Read every value below as a machine-learned estimate of what the stated method would give, not as a calculation or measurement. Some random noise has been added.

The table lists the ML-r2SCAN minimum segregation energy (interface minus semiconductor interior, at the most favourable site) for B on the Si sublattice at the interface of Si(001) with an overlayer of Eu (remark: an idealized interface) as about -1.0 eV.
The table lists the ML-r2SCAN interface segregation energy (referenced to the dopant inside the semiconductor, negative if the best interface site attracts it) for the S_i defect at the Be/Si(110) interface (remark: an idealized interface) as -2.0 eV.
System: the TiNiGa (relaxed from COD 1522447)/Ge(110) interface with the Ag interstitial (remark: an idealized interface); functional: ML-r2SCAN; interfacial segregation energy: about -1.7 eV.
The energy of segregation (dopant at the optimal interface site minus dopant in the semiconductor) for a substitutional Se atom at an interface site in the Pt2Ge/Si(111) stack (remark: an idealized interface), according to ML-r2SCAN, is -1.7 eV.
The ML-r2SCAN data give the best-site segregation energy (interface minus semiconductor interior) for one W atom in an interstitial position at the interface of Bi (arsenic type) on Si(111) (remark: an idealized interface) as about -0.7 eV.
In ML-r2SCAN, the segregation energy (dopant energy at the best interface site minus that inside the semiconductor) associated with Bi on the Si sublattice at the boundary between Si(001) and a film of Ir (remark: an idealized interface) is -1.6 eV.
When an interstitial W atom located at the Ge(111)/NiSi2 boundary (remark: an idealized interface) is treated with ML-r2SCAN, the segregation energy (final minus initial energy as the dopant leaves the semiconductor interior for the best interface site) is -4.3 eV.
The best-site segregation energy (interface minus semiconductor interior) obtained with ML-r2SCAN for substitutional Si on the Ge site at the boundary between Ge(001) and a film of Ni2Si (remark: an idealized interface) is 0.09 eV.
With ML-r2SCAN, the energy of segregation (dopant at the optimal interface site minus dopant in the semiconductor) for the Al_Ge substitutional defect at an interface site in the TaSi2/Ge(110) stack (remark: an idealized interface) is -0.5 eV.
Evaluating the interfacial segregation energy (energy at the preferred interface site, taking the semiconductor interior as zero) for Cu at an interstitial site in the interfacial region of Mo3Si/Ge(001) (remark: an idealized interface) with ML-r2SCAN gives -1.9 eV.
ML-r2SCAN predicts the dopant segregation energy (best interface site relative to the semiconductor interior, negative if the interface is preferred) for an interstitial H atom in the interfacial region of Ru/Ge(110) (remark: an idealized interface) to be about -0.85 eV.
Going by ML-r2SCAN, the segregation energy (minimum dopant energy over interface sites minus its energy within the semiconductor) for one P atom in place of a host Si atom at the junction of Ca (fcc) and Si(110) (remark: an idealized interface) should be about -1.33 eV.
Entry for As occupying one Si site at the junction of TiAl2 and Si(111) (remark: an idealized interface): ML-r2SCAN interfacial segregation energy (energy at the preferred interface site, taking the semiconductor interior as zero) = about -0.88 eV.
Modelling As on a host lattice site where Ti3Rh5 (relaxed from COD 1523696) meets Si(110) (remark: an idealized interface) with ML-r2SCAN, one finds that the dopant segregation energy (positive if the dopant prefers the semiconductor interior to every interface site) is -0.6 eV.
The predicted segregation energy (energy change on moving the dopant from inside the semiconductor to its most stable interface site) for Li at an interstitial site at the interface between TaSi2 (CrSi2 type) and SiGe(110) (remark: an idealized interface), using ML-r2SCAN, is about -0.6 eV.
The predicted segregation energy (negative when the best interface site is more stable than a site inside the semiconductor) for one Cu atom in an interstitial position at the junction of Hf5Ga3 and Si(001) (remark: an idealized interface), using ML-r2SCAN, is -1.9 eV.
Next is the Na interstitial at the buried interface of Nb3Ge-covered Ge(111) (remark: an idealized interface), where ML-r2SCAN puts the interfacial segregation energy at -0.9 eV.
